# Output of a DFT surrogate for materials that may not exist (not first-principles results)

InNi$_2$PdBa$_8$ in P2/m, monoclinic
functional: ML-r²SCAN
minimum unscreened ħω_p over polarizations: 1.51 eV

Al$_2$ZnRh$_4$Co in P4/mmm, tetragonal
functional: ML-r²SCAN
interband ε$_2$ at 0.5 eV: 21.3

TiFe$_2$Si in I4/mmm, tetragonal
functional: ML-r²SCAN
interband ε$_2$ at 0.5 eV: 5.8

Ti$_9$Cs$_{33}$O$_{34}$ in R$\bar{3}$m, rhombohedral, for T = 300 K
functional: ML-r2SCAN+U
percentage contribution of four-phonon processes to the scattering of heat-carrying phonons: 13.7

TaRuP in P2/m
functional: ML-r²SCAN
reflectance at 650 nm: 55.7 %

NiSc$_2$As$_2$ in I4$_1$/amd, tetragonal
functional: ML-r²SCAN
K/μ: 1.74

AlInPd$_2$Ni$_2$Zr$_2$ in P$\bar{4}$m2, tetragonal
functional: ML-r²SCAN
reflectance at the dip: 39.2 %

H$_2$Co$_2$O$_7$Sb$_2$ in P$\bar{1}$, triclinic
functional: ML-r2SCAN+U+rVV10
dE_g/dP: -31 meV/GPa

Sc2PdGa in Pmma
functional: ML-r²SCAN
vibrational contribution to the free energy at 600 K: -168 meV per atom

N$_{21}$H$_{30}$PbW$_6$Sb in R3, rhombohedral
functional: ML-r2SCAN+rVV10
electron effective mass m$_n$* (density of states): 4.3 m0

Al$_2$GaSr$_5$ in I4/mcm, tetragonal
functional: ML-r²SCAN
best-axis ρλ: 37.5 ×10⁻¹⁶ Ω m²

W$_2$MoNb$_9$S$_{24}$ in P$\bar{4}$m2, tetragonal
functional: ML-r2SCAN+rVV10
rms electron group velocity at E$_F$: 2.59 ×10⁵ m/s

PdBa$_2$O$_5$ in Cmcm, orthorhombic
functional: ML-r²SCAN
reflectance at 550 nm: 18.7 %

CuWO$_4$ (copper(II) tungstate) in P2/c, monoclinic, for T = 300 K
functional: ML-r²SCAN
median velocity of the phonons responsible for heat conduction: 2.63 km s⁻¹

PdCu6Au in P4/mmm
functional: ML-r²SCAN
average sound speed v$_{avg}$: 2.54 km s⁻¹

Ni2Al6O11 in P-1
functional: ML-r2SCAN+U
specific heat capacity at constant volume c$_V$ (T = 298 K): 0.697 J g⁻¹ K⁻¹

AuCuCs$_4$As$_2$ in C2/m, monoclinic
functional: ML-r2SCAN with spin–orbit coupling
r2SCAN band gap with spin-orbit coupling: 1.06 eV

PtSnN$_4$H$_{12}$Cl$_6$ in Cmce, orthorhombic
functional: ML-r2SCAN+rVV10 shifted to the HSE06 gap
E$_{onset}$ (direct absorption, α = 1/μm): 3.61 eV

ordered FeSn$_{0.5}$Si$_{0.5}$ in F$\bar{4}$3m, cubic
functional: ML-r²SCAN
interband ε$_2$ at 0.75 eV: 36.8

HfLa$_3$Sb$_5$ in P6$_3$/mcm, hexagonal, (11$\bar{2}$0) facet
functional: ML-r2SCAN+rVV10
azimuthally averaged tensile surface stress: 0.68 N/m

PdS$_2$ (palladium disulfide) in R$\bar{3}$m, rhombohedral
functional: ML-r2SCAN and r2SCAN+rVV10
frequency of the highest polar LO mode: 360 cm⁻¹

Cs$_2$SC$_4$N$_4$ in Imma, orthorhombic
functional: ML-r2SCAN shifted to the HSE06 gap
E$_{onset}$ (direct absorption, α = 10/μm): 4.94 eV

Sr11PbV24O72 in Pm
functional: ML-r²SCAN
vibrational contribution to the free energy at 100 K: 69.8 meV per atom

Sn$_2$Ca$_2$As$_3$P in C2, monoclinic
functional: ML-r2SCAN with spin–orbit coupling
spin-splitting energy ΔE (CB): 0.5 meV

MgSiAsN in I2$_1$2$_1$2$_1$, orthorhombic, As-on-Si antisite
functional: ML-r2SCAN with HSE06 band edges
remark: further charges may be stable
E$_c$ − ε(+1/0): 0.43 eV

Sn$_7$Rb$_6$Br$_{15}$O$_2$F$_7$ in P$\bar{1}$, triclinic
functional: ML-r2SCAN+rVV10
hole DOS effective mass: 5.1 m0

Sn$_4$InAl$_3$Ba$_8$N$_4$ in P4/mmm, tetragonal
functional: ML-r2SCAN+rVV10
elastic constant C$_{33}$: 80 GPa

V$_2$Cd$_2$BaO$_8$ in P$\bar{3}$, trigonal
functional: ML-r2SCAN shifted to the HSE06 gap
Δn (long-wavelength limit): 0.0189

BiScSiO5 in P-1
functional: ML-r²SCAN
estimated minimum vertical gap between the valence and conduction bands: 3.99 eV

Ag$_5$Ca$_6$Ge in Pmma, orthorhombic
functional: ML-r²SCAN
magnetization M: 0.001 μ_B/atom

Ga$_2$BiK$_3$O$_6$ in C2/m, monoclinic
functional: ML-r2SCAN+U
hole DOS effective mass: 7.2 m0

C$_6$HF$_3$N$_4$ in P2$_1$2$_1$2$_1$, orthorhombic
functional: ML-r2SCAN+rVV10
hole DOS effective mass: 12.5 m0